Output of a DFT surrogate for materials that may not exist (not calculations):

We ran ML-r²SCAN on barium lutetium silicon oxynitride glass (Lu/(Ba+Lu+Si) = 0.24, Si/(Ba+Lu+Si) = 0.08, N/(N+O) = 0.13) (remark: a learned potential made the glass) and found that its static relative permittivity is 17.
We ran ML-r2SCAN+rVV10 on VN (110) covered by Ca (001) (remark: this method failed a lab check) and found that its work of separation is 2.5 J/m2.
When the (100) face of Fe4(PO4)3(OH)3 [C2/c] is calculated with ML-r2SCAN+U, the valence band maximum below the vacuum level is 7.5 eV.
When Ca2Au4InAl3 [P-4m2] is calculated with ML-r²SCAN, the ħω_p is 5.4 eV.
We ran ML-r2SCAN+rVV10 on BaSr4S5 [Immm] and found that its shear modulus is 33 GPa.
When the (210) face of Y3TaNb11Tl [Pm-3m] is calculated with ML-r²SCAN, the vacuum work function is 3.6 eV.
We ran ML-HSE06 on the (010) face of Ag2CdSiTe2Se2 [Fmm2] (from the bulk band edges) and found that its valence band maximum below the vacuum level is 5.7 eV.
We ran ML-r²SCAN on the (10-10) face of Zr2CuZn3 [P63/mmc] and found that its vacuum work function is 3.8 eV.
We ran ML-HSE06 on AlMoN2 [R-3m] and found that its predicted energy band gap is 0.2 eV.
We ran ML-r²SCAN on the (111) face of Rh2FeAl [Fm-3m] and found that its vacuum work function is 4.2 eV.
We ran ML-r2SCAN with HSE06 band edges on the Pd2Si/GaN (10-10) interface (remark: this method failed a lab check) and found that its Schottky barrier to the conduction band is 1.0 eV.
We ran ML-HSE06 on Si substituting for N (Si_N) in InGaN2 [Pmc21] (remark: further charges may be stable) and found that its (1−/0) thermodynamic transition level above the valence band edge is 1.4 eV.
When Rb5Fe2Sb3O10 [P-1] is calculated with ML-r2SCAN and r2SCAN+rVV10, the static dielectric constant ε0 is 9.
When HfPdAgAl [F-43m] is calculated with ML-r²SCAN, the K0 is 151 GPa.
When a MgS0.4375Se0.5Te0.0625/GaAs heterostructure, pseudomorphic on In0.3125Ga0.6875As0.9375P0.0625(001) is calculated with ML-HSE06 + spin-orbit coupling (remark: this method failed a lab check), the Ev(first layer) - Ev(second layer) is -1.6 eV.
When PtIn4 [P4/mmm] is calculated with ML-r²SCAN, the ħω_p is 7.0 eV.
We ran ML-r²SCAN on Co3Sb2P15 [Pbca] and found that its Tr(κL)/3 of the isotopically pure material at room temperature (BTE, r2SCAN functional) is 12 W/m·K.
We ran ML-r2SCAN+rVV10 on the (100) face of CsSbAs [C2/m] and found that its surface energy per unit area is 0.2 J/m2.
When the (132) face of La6PtCu5 [Cmmm] is calculated with ML-r²SCAN, the vacuum work function is 2.8 eV.
We ran ML-r²SCAN on Mo on AlGaN2(10-10) and found that its areal energy density of the interface is 2.1 J/m2.
When ZnGa2As2 [P63/mmc] is calculated with ML-r2SCAN+rVV10, the predicted energy band gap is 0.0 eV.
When the NbBO4 (100)/KCl (110) heterojunction is calculated with ML-r2SCAN+rVV10 with HSE06 band edges, the Ev(film) - Ev(substrate) is -0.1 eV.
We ran ML-r2SCAN+rVV10 on SiC (100) (F-43m) on top of NaBr (100) (remark: this method failed a lab check) and found that its work of separation is 0.7 J/m2.
When CaTiO3 (100) covered by Pd (111) is calculated with ML-r2SCAN+rVV10 (remark: this method failed a lab check), the work of separation is 1.1 J/m2.